Os(0001) on Ta2O5(111) (B-type pentoxide structure) was studied in ML-r2SCAN+rVV10 (remark: this method failed a lab check), where its work of separation equals 1.42 J/m².
A (114)-oriented surface of Fr$_{2}$In$_{2}$As$_{2}$I [No. 71] was studied in ML-r2SCAN+rVV10, where its work function equals 3.18 eV.
Within ML-DFT (r2SCAN), Mo16Ir31As [Fmm2] is found to have a bulk modulus of 338 GPa.
Within ML-DFT (r2SCAN), ordered Hg$_{0.75}$Mg$_{0.25}$S$_{2}$ [No. 146] is found to have a bulk modulus of 37.8 GPa.
Within ML-DFT (r2SCAN), a neutral In vacancy in Rh2ZnIn2 [Immm] (In-rich) is found to have a formation energy of 2.07 eV.
Ba$_{5}$AuP$_{2}$O [No. 36] was studied in ML-r2SCAN+rVV10, where its formation energy equals -1.44 eV per atom.
Within ML-DD-RSH-CAM, strontium on the scandium site (SrSc) in SrSc$_{2}$(TeO$_{3}$)$_{4}$ [No. 2] (remark: further charges may be stable) is found to have a transition level above valence band (+1/0) of 1.10 eV.
a-Si$_{26.3}$Y$_{7.2}$Sc$_{4.6}$O$_{45.2}$N$_{16.7}$ was studied in ML-hybrid DFT (HSE06) (remark: a learned potential made the glass), where its predicted gap with tail states equals 4.55 eV.
Within an ML model of a learned potential, a-Ge$_{27.9}$Al$_{10.9}$O$_{39.2}$N$_{22}$ is found to have a density of 3.72 g/cm³.
the WCrF$_{5}$ homobilayer was studied in ML-r2SCAN+rVV10 (remark: this method failed a lab check), where its work of separation equals 0.317 J/m².
Within ML-DFT (r2SCAN), AlCrS$_{3}$ [No. 62] is found to have an electronic permittivity of 5.98.
a-Al$_{15.1}$Ta$_{14.4}$Si$_{4}$O$_{66.6}$ was studied in ML-DFT (r2SCAN) (remark: a learned potential made the glass), where its formation energy equals -3.00 eV/atom.
Mn3Fe3Si3Ir2Rh [F-43m] was studied in ML-hybrid DFT (HSE06), where its predicted band gap equals 0.00 eV.
Ta (110)/X1 oxyorthosilicate-type La$_{2}$SiO$_{5}$ (−101) was studied in ML-r2SCAN+rVV10 with HSE06 band edges, where its electron barrier equals 2.02 eV.
Within ML-r2SCAN+rVV10 with HSE06 band edges, a film of orthorhombic W$_{2}$C (101) on tetragonal Bi$_{2}$O$_{2}$Se (101) (remark: this method failed a lab check) is found to have an electron barrier of -0.61 eV.
Within ML-hybrid DFT (HSE06), a (001)-oriented surface of C$_{2}$H$_{5}$CsN$_{3}$O$_{3}$PS$_{2}$ [No. 2] (from the bulk band edges) is found to have an ionization potential of 6.36 eV.
Within ML-DFT (r2SCAN), Na4Li2Tl6Sn3S12 [P-4m2] is found to have a hole mass of 0.80 m_e.
Within ML-hybrid DFT (HSE06), La2Ru3B5 [C2] is found to have a predicted band gap of 0.00 eV.
Within ML-DFT (r2SCAN), largely disordered LaMg on amorphous ZrO2 with 4.5 O/nm² between them (remark: a learned potential made the glass) is found to have a unrelaxed work of separation of 4.04 J/m².
BaMg$_{3}$Mn$_{4}$O$_{12}$ [No. 166] was studied in ML-r2SCAN+U, where its shear modulus equals 90 GPa.
Within ML-DFT (r2SCAN), Sr6Se2S3O [C2/c] is found to have a formation energy of -2.46 eV per atom.
Ba$_{4}$Pd$_{2}$Au [No. 122] was studied in ML-DFT (r2SCAN), where its predicted band gap equals 0.00 eV.
Within ML-r2SCAN+rVV10 with HSE06 band edges, monoclinic HfSe$_{3}$ (001) grown on monoclinic PbTi$_{3}$O$_{7}$ (100) is found to have a valence offset (film less substrate) of 0.11 eV.
Within ML-r2SCAN with HSE06 band edges, V3Pt on β-Ga2O3(001) (remark: this method failed a lab check) is found to have an electron barrier of 0.05 eV.